Surrogate-model predictions for real and hypothetical materials (not calculations).

crystal	space group	system	theory	remark	donor level (+1/0) above E$_{v}$ [eV]
lithium lanthanum arsenide (Li$_{6}$LaAs$_{3}$)	Pnma	La-on-As antisite	ML-HSE06	further charges may be stable	0.68
SnTiO4	P2/c	interstitial Pd	ML-HSE06	further charges may be stable	3.17